Learned estimates of DFT results for materials that may not exist:

When CaAl₄Ni₇Pt₃ (Pmmm, No. 47) is calculated with ML-r2SCAN, the DOS at the Fermi level is 0.514 per eV per atom.